- NbRbCs$_2$Te$_4$ [I-42m]: ML-r2SCAN+rVV10 effective hole mass 1.09 m₀
- SnKTe [P-3m1]: ML-HSE06 with spin-orbit coupling predicted bandgap 0.03 eV
- a-Al$_2$O$_3$–TiO$_2$–SiO$_2$–ZnO (63.9 mol% Al$_2$O$_3$, 19.7 mol% TiO$_2$, 9.8 mol% SiO$_2$, 6.6 mol% ZnO): ML-r2SCAN+rVV10 (remark: a learned potential made the glass) material density 3.30 g/cm3
- Ag$_2$Ga$_4$Zn$_3$Sc$_3$ [P-3m1]: ML-r2SCAN predicted bandgap 0.00 eV
- brownmillerite-type Al$_2$Ca$_2$O$_5$, calculated at 300 K: ML-r2SCAN lattice thermal conductivity κ$_l$ in the absence of isotopic disorder 5.5 W/(m K)
- MgAgCsS$_2$ [Cmme]: ML-r2SCAN+rVV10 predicted bandgap 2.74 eV
- interface between a-TaAlO$_4$ and ML MoTe$_2$: ML-r2SCAN with hybrid band edges (remark: a learned potential made the glass; this method failed a lab check) E$_c$(TaAlO$_4$) - E$_c$(MoTe$_2$) 0.98 eV
- HgAu$_3$ [P6$_3$/mmc]: ML-r2SCAN electrical resistivity at 300 K 9.0 μΩ-cm
- KSb [P2$_1$/c], Te at the Sb position: ML-HSE06 (remark: further charges may be stable) charge-state transition level (+1/0) referenced to the VBM 0.66 eV
- Ti (0001)/LaInO$_3$ (100) interface: ML-r2SCAN+rVV10 with HSE06 band edges electron barrier height 0.61 eV
- Sn$_2$PtRuNb$_2$ [I-42d]: ML-HSE06 predicted bandgap 1.13 eV
- Sr$_3$Cd/a-HfO$_2$ interface, with 2 interfacial O atoms per nm²: ML-r2SCAN (remark: a learned potential made the glass; this method failed a lab check) Φ$_m$,eff 3.30 eV